Machine-learning estimates, not calculations

cubic AcH2 (111) on top of trigonal MgO2H2 (0001) | estimated r²SCAN+rVV10 (remark: this method failed a lab check: work of separation) | ideal work of separation 0.14 J/m2
orthorhombic CaNb2O4 (010) on top of tetragonal PtS (110) | estimated r²SCAN+rVV10 | ideal work of separation 1.79 J/m2
orthorhombic Pd7Se4 (100) on top of tetragonal Nb3Si (100) | estimated r²SCAN+rVV10 | ideal work of separation 4.2 J/m2
hexagonal ZrB2 (10-11) on top of hexagonal TaB2 (10-11) | estimated r²SCAN+rVV10 | ideal work of separation 2.95 J/m2
Ag (001) deposited on MoB2 (01−12) | estimated r²SCAN+rVV10 (remark: this method has passed no lab check, and failed one on pairs that react) | ideal work of separation 2.45 J/m2
P4/nmm ZrSiS(001) on Pbca HfO2(001) | estimated r²SCAN+rVV10 (remark: this method failed a lab check: work of separation) | ideal work of separation 1.19 J/m2
hexagonal Ru (0001) on top of rhombohedral As (0001) | estimated r²SCAN+rVV10 | ideal work of separation 2.27 J/m2
Heusler Co2FeSi (111) on top of β-W (111) | estimated r²SCAN+rVV10 | ideal work of separation 6.27 J/m2
orthorhombic IrGe (101) on top of hexagonal TaB2 (0001) | estimated r²SCAN+rVV10 | ideal work of separation 4.72 J/m2
Pt (001) deposited on YSi (111) | estimated r²SCAN+rVV10 (remark: this method has passed no lab check, and failed one on pairs that react) | ideal work of separation 4.39 J/m2
Pnma PtSi(100) on Immm LiC(011) | estimated r²SCAN+rVV10 (remark: this method failed a lab check: work of separation) | ideal work of separation 1.66 J/m2
Cc Ga2Se3(010) on P3121 GaPO4(0001) | estimated r²SCAN+rVV10 | ideal work of separation 0.75 J/m2
I4/mcm Mo2B(001) on Pmmn Cu3Sn(001) | estimated r²SCAN+rVV10 | ideal work of separation 3.4 J/m2
orthorhombic AuSn4 (010) on top of cubic RuSi (100) | estimated r²SCAN+rVV10 (remark: this method failed a lab check: work of separation) | ideal work of separation 2.24 J/m2
trigonal PtSe2 (0001) on top of α-MoB (001) | estimated r²SCAN+rVV10 | ideal work of separation 1.36 J/m2
orthorhombic ScGe (010) on top of anti-ThCr2Si2-type La2BiO2 (103) | estimated r²SCAN+rVV10 | ideal work of separation 1.33 J/m2